the AlPa2C2 (011) surface (Cmcm, #63) was studied in ML-r2SCAN, where its work function equals 2.94 eV.

The (0001) surface of Fe3Pt3Ag2In2 (R-3m) was studied in ML-r2SCAN, where its work function equals 4.20 eV.

The (110) surface of Y3Rh2Sb3 (P21/m) was studied in ML-r2SCAN, where its work function equals 3.66 eV.

the Mg2SnGePt5Pb (11-20) surface (R3m, #160) was studied in ML-r2SCAN, where its work function equals 4.37 eV.

the MgScY2N (112) surface (P4/mmm, #123) was studied in ML-r2SCAN, where its work function equals 3.12 eV.

the SnCd2Er (101) surface (I4/mmm, #139) was studied in ML-r2SCAN, where its work function equals 4.04 eV.

Within ML-r2SCAN, the InScN (001) surface (Pmmn, #59) is found to have a work function of 4.00 eV.

The (105) surface of ZrTi2Mn (Immm) was studied in ML-r2SCAN, where its work function equals 3.80 eV.